Fe–Ge–B glass (69 at.% Fe, 12 at.% Ge and 19 at.% B) by ML-r²SCAN (remark: a learned potential made the glass) => density ρ 7.43 g/cm³
amorphous AlSiYOx (Al:Si:Y = 43:38:19) by ML-r²SCAN (remark: a learned potential made the glass) => ΔE_form -3.18 eV atom⁻¹